Sc2PtZn in No. 123
functional: ML-r2SCAN
ħω_p: 4.98 eV

monolayer WSe2 on Ag(110)
functional: ML-r²SCAN+rVV10
unrelaxed work of adhesion: 0.69 J/m²

AgNbO3–BaHf0.75Ge0.25O3 heterointerface, strained to SrTiO3 (001)
functional: an ML model of a dielectric-dependent hybrid+SOC
remark: this method failed a lab check
valence band offset of AgNbO3 with respect to BaHf0.75Ge0.25O3: 1.09 eV

Nd2PdPb in No. 31
functional: ML-r2SCAN
incompressibility: 65 GPa

MnAg in P4/mmm, (101) surface
functional: ML-RPBE
hydrogen adsorption energy calculated with the RPBE functional: -0.12 eV

BaZr0.75Sn0.25O3/PbSnO3 on BiGa0.75In0.25O3(001)
functional: an ML model of a dielectric-dependent hybrid+SOC
remark: this method failed a lab check
valence band offset of BaZr0.75Sn0.25O3 with respect to PbSnO3: -0.90 eV

Mo3Re/amorphous ZrO2
functional: ML-r2SCAN
remark: a learned potential made the glass; this method failed a lab check
EWF: 4.03 eV

CdSe–InAs0.125P0.875 heterointerface, strained to In0.375Al0.625As (001)
functional: ML-HSE06+SOC
remark: this method failed a lab check
valence band offset of CdSe with respect to InAs0.125P0.875: -0.33 eV